## SrBeGe (P-6m2)
ML-PBEsol results
shear modulus: 42.3 GPa

## Pt<sub>2</sub>Ge/Si(001) interface, with segregated Li
ML-r2SCAN results
specific interfacial energy: -0.61 J/m2